{"compound": "Be2ZrF8", "space_group": "No. 12", "method": "ML-r2SCAN", "vibrational free energy F_vib at T = 600 K [meV per atom]": -47}
{"compound": "CsGa4CuS5", "space_group": "No. 4", "system": "substitutional barium on the cesium site (BaCs)", "method": "ML-r2SCAN, against HSE06's band edges", "depth of the defect's deepest level from the nearer band edge [eV]": 0.6}
{"compound": "CaPt3(P2O7)2", "space_group": "P21/c", "method": "ML-HSE06", "electronic polarisability [Å³ per formula unit]": 31}
{"compound": "monoclinic Ta2Te3(20-1) grown on trigonal La2O3(0001)", "method": "ML-r2SCAN+rVV10", "shortest film–substrate distance [Å]": 3.2}
{"compound": "Fm-3m Ni(111) on P63mc AlN(11-20)", "method": "ML-r2SCAN+rVV10 with HSE06 band edges", "remark": "this method failed a lab check", "Schottky barrier Φ_p [eV]": 2.7}
{"compound": "SrMg5NiGeO9", "space_group": "No. 12", "method": "ML-HSE06 + SOC", "DOS effective mass m_d* of the conduction band [m0]": 0.5}
{"compound": "ZnCd4Se5", "space_group": "R3m", "system": "Zn vacancy, in the growth that favours it most", "method": "ML-r2SCAN+rVV10 with HSE06 band edges", "remark": "further charges may be stable", "defect formation energy at the valence band maximum (q = +2) [eV]": 1.5}
{"compound": "orthorhombic SnWO4", "method": "ML-r2SCAN", "elastic stiffness constant C12 [GPa]": 52}
{"compound": "NaTl2LuF6", "space_group": "No. 87", "method": "ML-r2SCAN", "DOS effective mass m_d* of the conduction band [m0]": 0.9}
{"compound": "Mg2Zr2Ni4Sn5", "space_group": "No. 166", "method": "ML-r2SCAN", "633 nm reflectance [%]": 47}
{"compound": "GaAs/Zn0.25Cd0.375Mg0.375S on GaAs(001)", "method": "ML-HSE06 + SOC", "estimated band gap E_g of GaAs [eV]": 1.3}
{"compound": "Pnma PdGe(011) on Pnnm InS(100)", "method": "ML-r2SCAN+rVV10", "shortest film–substrate distance [Å]": 2.3}
{"compound": "La3B2", "space_group": "No. 143", "method": "ML-r2SCAN", "Young's modulus E [GPa]": 38}
{"compound": "YCuMgS3", "space_group": "No. 11", "system": "300 K", "method": "ML-r2SCAN", "median mean free path of heat-carrying phonons [nm]": 24}
{"compound": "Nb6N5", "space_group": "No. 2", "method": "ML-r2SCAN", "remark": "probably metallic, and in good metals electrons carry most of the heat", "theoretical minimum κ_L [W/m·K]": 1.8}
{"compound": "Ag3SbO4 (010)", "space_group": "No. 20", "method": "ML-r2SCAN", "estimated E_gap at the surface [eV]": 0.1}
{"compound": "Eu2Ni7Al12", "space_group": "No. 174", "method": "ML-r2SCAN", "unscreened intraband plasma energy [eV]": 2.9}
{"compound": "AgGe", "space_group": "No. 63", "method": "ML-r2SCAN", "cohesive energy per atom [eV atom⁻¹]": 3.1}
{"compound": "AgSi3Se6", "space_group": "No. 5", "method": "ML-r2SCAN+rVV10", "DOS effective mass m_d* of the conduction band [m0]": 1.5}
{"compound": "PbAl4O7", "space_group": "No. 15", "method": "ML-r2SCAN", "pressure coefficient of the band gap dE_g/dP [meV/GPa]": 30}
{"compound": "La3ReO7", "space_group": "No. 20", "method": "ML-r2SCAN", "hydrostatic bulk modulus [GPa]": 130}
{"compound": "CaSiN2 (011)", "space_group": "No. 14", "system": "from the bulk band edges", "method": "ML-HSE06", "EA [eV]": -0.3}
{"compound": "Ra13Ta16O48", "space_group": "No. 225", "system": "neutral oxygen vacancy defect (VO)", "method": "ML-r2SCAN", "change in total supercell magnetisation on introducing a vacancy [Bohr magnetons]": 0.00}
{"compound": "Ta6Si3Sn3Pd15Au2", "space_group": "I4mm", "method": "ML-r2SCAN", "average volume per atom [Å^3/atom]": 16}